Neural-network predictions for real and hypothetical materials.

When an aluminum-for-zinc substitution (Al_Zn) in columbite-type ZnV₂O₆ (at the chemical potential limit most favorable to the defect) is calculated with ML-r2SCAN with HSE06 band edges (remark: further charges may be stable), the formation energy ΔE_f with the Fermi level at the center of the bandgap is -0.43 eV.
When a boron-for-oxygen substitution (BO) in Ca₃CdO₄ (P4/mmm, #123) is calculated with an ML model of the study of a defect (r2SCAN+rVV10, against HSE06's band edges) (remark: further charges may be stable), the defect formation energy at mid-gap under the most favorable growth conditions is 5.86 eV.
We ran an ML model of the study of a defect (r2SCAN, against HSE06's band edges) on a magnesium-for-copper substitution (MgCu) in RbLiCuAlSnS₅ (P222₁, #17) (remark: further charges may be stable) and found that its defect formation energy at mid-gap under the most favorable growth conditions is 0.64 eV.
When a phosphorus-for-silicon substitution (PSi) in SrSi₇N₁₀ (Pc, #7) (at the chemical potential limit most favorable to the defect) is calculated with ML-r2SCAN with HSE06 band edges (remark: further charges may be stable), the formation energy ΔE_f with the Fermi level at the center of the bandgap is 0.64 eV.
We ran ML-r2SCAN with HSE06 band edges on a lanthanum-for-calcium substitution (LaCa) in CaBi₂O₄ (C2/c, #15) (at the chemical potential limit most favorable to the defect) (remark: further charges may be stable) and found that its formation energy ΔE_f with the Fermi level at the center of the bandgap is -0.40 eV.
We ran ML-r2SCAN with HSE06 band edges on a zinc-for-gallium substitution (ZnGa) in GaP (P6₃mc, #186) (at the chemical potential limit most favorable to the defect) (remark: further charges may be stable) and found that its formation energy ΔE_f with the Fermi level at the center of the bandgap is -0.21 eV.
We ran an ML model of the study of a defect (r2SCAN, against HSE06's band edges) on an yttrium-for-antimony substitution (YSb) in GaSb₃O₆ (P-1, #2) (remark: further charges may be stable) and found that its defect formation energy at mid-gap under the most favorable growth conditions is 1.22 eV.
When a silicon-for-arsenic substitution (SiAs) in Sr₃As₄ (Fdd2, #43) (at the chemical potential limit most favorable to the defect) is calculated with ML-r2SCAN+rVV10 with HSE06 band edges (remark: further charges may be stable), the formation energy ΔE_f with the Fermi level at the center of the bandgap is 1.61 eV.
We ran an ML model of the study of a defect (r2SCAN+rVV10, against HSE06's band edges, with one trapped carrier's self-interaction removed) on Si on Ge's site in GeS2 (P21/c) (remark: further charges may be stable) and found that its defect formation energy at mid-gap under the most favorable growth conditions is 0.09 eV.
When a magnesium vacancy defect (VMg) in MgBeSi₂P₄ (I-4, #82) (at the chemical potential limit most favorable to the defect) is calculated with ML-r2SCAN with HSE06 band edges (remark: further charges may be stable), the formation energy ΔE_f with the Fermi level at the center of the bandgap is 2.26 eV.
We ran an ML model of the study of a defect (r2SCAN+rVV10, against HSE06's band edges) on interstitial H in AgMg2AlTe4 (I-42m) (remark: further charges may be stable) and found that its defect formation energy at mid-gap under the most favorable growth conditions is 1.76 eV.
When Te on As's site in LaAs2 (Cc) (in the growth that favours it most) is calculated with ML-r2SCAN with HSE06 band edges (remark: further charges may be stable), the formation energy ΔE_f with the Fermi level at the center of the bandgap is 0.38 eV.
We ran an ML model of the study of a defect (r2SCAN, against HSE06's band edges, with one trapped carrier's self-interaction removed) on interstitial H in HfZr3O8 (P1) (remark: further charges may be stable) and found that its defect formation energy at mid-gap under the most favorable growth conditions is 0.95 eV.
We ran ML-r2SCAN with HSE06 band edges on a chlorine-for-sulfur substitution (ClS) in olivine-type MgAl₂S₄ (at the chemical potential limit most favorable to the defect) (remark: further charges may be stable) and found that its formation energy ΔE_f with the Fermi level at the center of the bandgap is 0.08 eV.
When a hydrogen interstitial (Hᵢ) in Sr₂P₆O₁₇ (P2₁, #4) (at the chemical potential limit most favorable to the defect) is calculated with ML-r2SCAN with HSE06 band edges (remark: further charges may be stable), the formation energy ΔE_f with the Fermi level at the center of the bandgap is 1.31 eV.
We ran ML-r2SCAN with HSE06 band edges on a magnesium-on-barium antisite (MgBa) in BaMg₂Se₃ (P-3m1, #164) (at the chemical potential limit most favorable to the defect) (remark: further charges may be stable) and found that its formation energy ΔE_f with the Fermi level at the center of the bandgap is 0.05 eV.
We ran ML-r2SCAN+rVV10 with HSE06 band edges on a phosphorus-for-oxygen substitution (PO) in Ca₂CuSeO₆ (P-6m2, #187) (at the chemical potential limit most favorable to the defect) (remark: further charges may be stable) and found that its formation energy ΔE_f with the Fermi level at the center of the bandgap is 7.90 eV.
When a hydrogen interstitial (Hᵢ) in GaB₃As₄ (I-42m, #121) is calculated with an ML model of the study of a defect (r2SCAN+rVV10, against HSE06's band edges) (remark: further charges may be stable), the defect formation energy at mid-gap under the most favorable growth conditions is 2.26 eV.
We ran ML-r2SCAN with HSE06 band edges on a magnesium vacancy defect (VMg) in Mg₃OS₂ (Cc, #9) (at the chemical potential limit most favorable to the defect) (remark: further charges may be stable) and found that its formation energy ΔE_f with the Fermi level at the center of the bandgap is 2.68 eV.
When an antimony-for-phosphorus substitution (SbP) in Na₂Ge₃P₃ (C2/m, #12) (at the chemical potential limit most favorable to the defect) is calculated with ML-r2SCAN with HSE06 band edges (remark: further charges may be stable), the formation energy ΔE_f with the Fermi level at the center of the bandgap is 0.18 eV.
We ran ML-r2SCAN+rVV10 with HSE06 band edges on Si on Se's site in Ag4SiSe4 (I-4) (in the growth that favours it most) (remark: further charges may be stable) and found that its formation energy ΔE_f with the Fermi level at the center of the bandgap is 2.48 eV.
When Se on Si's site in SiO2 (I-42d) is calculated with an ML model of the study of a defect (r2SCAN, against HSE06's band edges) (remark: further charges may be stable), the defect formation energy at mid-gap under the most favorable growth conditions is 2.56 eV.
We ran an ML model of the study of a defect (r2SCAN+rVV10, against HSE06's band edges) on interstitial Na in BiInTe3 (P21/m) (remark: further charges may be stable) and found that its defect formation energy at mid-gap under the most favorable growth conditions is 0.10 eV.
We ran ML-r2SCAN with HSE06 band edges on Cl on S's site in MgZn2S3 (Imm2) (in the growth that favours it most) (remark: further charges may be stable) and found that its formation energy ΔE_f with the Fermi level at the center of the bandgap is 0.25 eV.